* Zn3Au5 [P-62m]: ML-DFT (r2SCAN) elastic tensor component C33 171 GPa
* triclinic DCPA [No. 1]: ML-DFT (r2SCAN) elastic tensor component C33 143 GPa
* rhombohedral Rh4AlSi3 [No. 146]: ML-DFT (r2SCAN) elastic tensor component C33 318 GPa
* triclinic Y6Ga4Ag3Ge2 [No. 1]: ML-DFT (r2SCAN) elastic tensor component C33 131 GPa
* tetragonal CoRh9Pt2 [No. 123]: ML-DFT (r2SCAN) elastic tensor component C33 402 GPa
* rhombohedral Y2TaCo2 [No. 166]: ML-DFT (r2SCAN) elastic tensor component C33 118 GPa
* rhombohedral LaMnAsSe [No. 166]: ML-r2SCAN+rVV10 elastic tensor component C33 65 GPa
* trigonal SrZrPt2Zn2 [No. 164]: ML-DFT (r2SCAN) elastic tensor component C33 97 GPa